formula, space group, case, method, percentage of lattice thermal conductivity from wave-like tunnelling
Pb₃Mo₂CrVO₁₀, P1̄, evaluated at temperature T = 300 K, ML-r²SCAN, 19.6
MnCaBa₂Te₄, P2/m, evaluated at temperature T = 300 K, ML-r2SCAN+U, 8.7
CsNa2Ba6(BO3)5, C2, at 300 K, ML-r²SCAN, 38.4
HfY₂CaSe₆, C2/m, evaluated at temperature T = 300 K, ML-r2SCAN+rVV10, 4.1
PtNi₃Rb₃F₁₃, C2, evaluated at temperature T = 300 K, ML-r2SCAN+U, 26.5
IrSnLuCa₃O₄, Pc, evaluated at temperature T = 300 K, ML-r²SCAN, 10.5
Ta₃KO₈, Ibam, evaluated at temperature T = 300 K, ML-r²SCAN, 24.0
BaAgScSe3, P3m1, at 300 K, ML-r2SCAN+rVV10, 16.5
AgAuGa2Te2Se2, C2, at 300 K, ML-r2SCAN+rVV10, 23.8
Au₂SnZrSe₂O₅, P1̄, evaluated at temperature T = 300 K, ML-r²SCAN, 3.0
LiSm₃SiS₇, P6₃, evaluated at temperature T = 300 K, ML-r²SCAN, 8.9
Mg₂SrSe₃, P3̄m1, evaluated at temperature T = 300 K, ML-r²SCAN, 8.7
HgAg₂SiTe₄, I4̄2m, evaluated at temperature T = 300 K, ML-r2SCAN+rVV10, 22.1
Nb₃CsO₈, Cmcm, evaluated at temperature T = 300 K, ML-r²SCAN, 12.8
Mg₂Li₂Si₂O₇, P3̄1m, evaluated at temperature T = 300 K, ML-r²SCAN, 6.7
Al₂HgSe₄, Fd3̄m, evaluated at temperature T = 300 K, ML-r²SCAN, 10.9